Estimates for ideal, clean interfaces

We ran surrogate r2SCAN+rVV10 on the CaCu5-type ThIr₅(101̄0)/tetragonal Sr₄P₂O(110) interface (remark: this method failed a lab check: work of separation) and found that its work of separation W_sep is 2.1 J m-2.

We ran surrogate r2SCAN+rVV10 on cerium(001)/disilicon dinitride oxide (010) (remark: this method failed its lab check) and found that its work of separation W_sep is 2.7 J m-2.

When the tetragonal yttrium tetraboride (100)/hexagonal Ti₂InN(0001) interface is calculated with surrogate r2SCAN+rVV10, the work of separation W_sep is 3 J m-2.

We ran surrogate r2SCAN+rVV10 on the cubic Nb₃Al₂C(110)/α-Pt₂Si(101) interface and found that its work of separation W_sep is 3.5 J m-2.

When the tetragonal Nb₃B₂(110)/anti-Ruddlesden-Popper Ca₄P₂O(001) interface is calculated with surrogate r2SCAN+rVV10 (remark: this method failed a lab check: work of separation), the work of separation W_sep is 1.7 J m-2.

When the cubic YPt₃(100)/cubic barium zirconate (110) interface is calculated with surrogate r2SCAN+rVV10 (remark: this method failed a lab check: work of separation), the work of separation W_sep is 1.5 J m-2.

We ran surrogate r2SCAN+rVV10 on the hexagonal tantalum diboride (101̄1)/monoclinic arsenic triselenide (010) interface (remark: this method failed a lab check: work of separation) and found that its work of separation W_sep is 0.5 J m-2.

When the C49 zirconium disilicide (021)/fcc copper(110) interface is calculated with surrogate r2SCAN+rVV10, the work of separation W_sep is 3 J m-2.

We ran surrogate r2SCAN+rVV10 on Pt(001) on MgCO3(10−14) (calcite structure) (remark: this method failed a lab check: a work of adhesion's change between two substrates) and found that its work of separation W_sep is 0.6 J m-2.

We ran surrogate r2SCAN+rVV10 on the cubic LaZn(111)/rhombohedral neodymium aluminate (0001) interface (remark: this method failed a lab check: work of separation) and found that its work of separation W_sep is 1.7 J m-2.

When the bcc lithium(100)/rhombohedral gallium oxide (101̄1) interface is calculated with surrogate r2SCAN+rVV10 (remark: this method failed a lab check: work of separation), the work of separation W_sep is 3.2 J m-2.

When the cubic LaRu₂(100)/hexagonal terbium(101̄0) interface is calculated with surrogate r2SCAN+rVV10, the work of separation W_sep is 3.6 J m-2.

When the bcc molybdenum(100)/cubic copper(I) iodide (100) interface is calculated with surrogate r2SCAN+rVV10 (remark: this method failed a lab check: work of separation), the work of separation W_sep is 1.5 J m-2.

We ran surrogate r2SCAN+rVV10 on P63/mmc Ti(10-10) on P6/mmm ZrB2(11-20) and found that its work of separation W_sep is 4.8 J m-2.

When the fcc gold(100)/titanium disilicide (001) [Cmcm] interface is calculated with surrogate r2SCAN+rVV10, the work of separation W_sep is 2.7 J m-2.

We ran surrogate r2SCAN+rVV10 on the B2 TiTc(100)/marcasite-type nickel diantimonide (101) interface and found that its work of separation W_sep is 3.2 J m-2.